Surrogate-model predictions

estimated r2SCAN+rVV10 gives Al(111) in contact with HfSiO4(101) (zircon structure) (remark: this method failed a lab check: a work of adhesion's change between two substrates) a work of separation of 1.24 J/m².